Estimates, from a fitted model

# ML-estimated energy of formation [eV/atom]; ML-estimated total thermal conductivity [W m⁻¹ K⁻¹]; ML-estimated Debye temperature [kelvin]; ML-estimated bulk modulus [GPa]
Ta2Te17: -0.17 4.27 147 28.2
Sr2AgPO5 (Pnma): -2.67 1.39 353 92
Al3S: -0.44 27.9 455 72
CdNSCl: -0.30 1.46 191 23.8
NbAl1.22Cu0.78: -0.40 23.7 439 158
HgPbO3: -0.75 2.82 222 124
NiS6: -0.17 3.95 244 19.3
LuPd0.94Rh0.06: -0.91 51 230 112
Sm2TeO6: -2.82 3.14 402 142
Lu2SrO4: -3.66 2.58 388 128
K2RuSe3: -0.82 1.30 163 22.5
HfAlZn2: -0.40 52 370 110
calcium sulfite: -2.40 2.52 411 57
MnZn4Se7O19: -1.27 1.85 287 40.5
MgH2WSe5: -0.46 2.02 163 17.1
Mn3Se2O8: -1.55 2.14 356 66